1. La3AuSnS7 (space group P6_3, #173): ML-HSE06 electronic contribution to the dielectric constant 6.63
2. Cu7H14C23N19 (space group P2_1, #4): ML-HSE06 electronic contribution to the dielectric constant 3.09